Crystal  Space group  Theory  Predicted band-gap energy [eV]
AlZn14Co7Pd21  P1  ML-r²SCAN  0.00
Cs₂LiNbS₄  P1  ML-r²SCAN  2.66